# Predictions of a model fitted to DFT for real and hypothetical materials (not simulated directly)

According to ML-r²SCAN, LaBi6SbS12 (space group P21/m) has a K0 of 34.5 GPa.

At the ML-r²SCAN level, ordered YGa2.5Al0.5 (space group I4/mmm, No. 139) shows an estimated energy band gap of 0.00 eV.

At the ML-r2SCAN+rVV10 with HSE06 band edges level, Pt(111) on TiO2(001) (brookite structure) shows a φBn of 1.17 eV.

At the ML-GGA-PBEsol level, the (001) surface of Y3N2 (space group Fddd) shows an E_vac − EF of 2.87 eV.

At the ML-r²SCAN level, a (011)-oriented Rb2Be3S4 surface (space group Ibam, No. 72) shows a γ_surf of 0.35 J m-2.

At the ML model of a dielectric-dependent hybrid+SOC level, the junction between SrSnO3 and KSbO3 (substrate: BaHf0.25Ge0.75O3(001)) (remark: this method failed a lab check) shows a ΔEv (first layer relative to the second layer) of -0.29 eV.

At the ML-r²SCAN level, ZnSe(110) covered by TaNi2 shows an interfacial energy γ of 1.30 J m-2.

According to ML-r²SCAN, the HfSiO4–Ir interface (remark: a learned potential made the glass) has an unrelaxed work of separation of 0.90 J m-2.

At the ML model of a dielectric-dependent hybrid+SOC level, PbZr0.75Ti0.25O3/K0.5Ag0.5TaO3 on PrScO3(001) (remark: this method failed a lab check) shows a ΔEv (first layer relative to the second layer) of 0.71 eV.

According to ML-r²SCAN, the (150) surface of V2MoBCS (space group Cmcm) has a γ_surf of 1.43 J m-2.

At the ML-r²SCAN level, Cd in Cu at 850 K shows a ΔG_seg at grain boundaries of -0.49 eV.

At the ML-r²SCAN level, MnAu2 (space group P6222) shows an intrinsic resistivity at 300 K of 11.6 μΩ-cm.

According to ML-r2SCAN, quasi-harmonic to first order, MgV4CuO12 (space group Pm) has a mean linear thermal expansion coefficient at room temperature from r2SCAN of 6.6 ppm/K.

According to ML-r²SCAN, a solid solution of tellurium in copper at a temperature of 800 K has a ΔG_seg at grain boundaries of -0.92 eV.

At the ML model of a learned potential level, amorphous silicon magnesium aluminum titanium oxynitride (Mg/(Si+Mg+Al+Ti) = 0.34, Al/(Si+Mg+Al+Ti) = 0.25, Ti/(Si+Mg+Al+Ti) = 0.06, N/(N+O) = 0.29) shows a density ρ of 2.85 g/cc.

According to ML-HSE06+SOC, the junction between In0.4375Ga0.5625As0.6875P0.3125 and Al0.125Ga0.875As (substrate: AlP0.75Sb0.25(001)) (remark: this method failed a lab check) has a ΔEc (second layer relative to the first layer) of 0.25 eV.

According to ML-r²SCAN, Ca3Zn9O2 (space group Immm, No. 71) has a plasma frequency of 4.24 eV.

According to ML-HSE, KNa10Lu11O22 (space group Cm, No. 8) has an estimated energy band gap of 5.05 eV.

At the ML-r²SCAN level, β-Ga2O3(100) covered by Zr2Si shows an interfacial energy γ of -2.93 J m-2.

At the ML-r²SCAN level, BeTe(001) covered by WB2 shows an interfacial energy γ of 1.91 J m-2.

According to ML-r2SCAN+rVV10 with HSE06 band edges, rhombohedral ZrCl2(0001) covered by tetragonal ZrO2(100) has a ΔEv (film relative to the substrate) of -2.27 eV.

At the ML-r²SCAN level, Cs3LiP2O7 (space group C2221) shows a ΔHf of -2.48 eV/atom.

According to ML-r2SCAN+rVV10 with HSE06 band edges, cubic Sc2O3(110) covered by perovskite YScO3(110) has a ΔEv (film relative to the substrate) of 0.19 eV.

According to ML-r²SCAN, ZnCa2Ga2N4 (space group Cm) has a ΔHf of -0.72 eV/atom.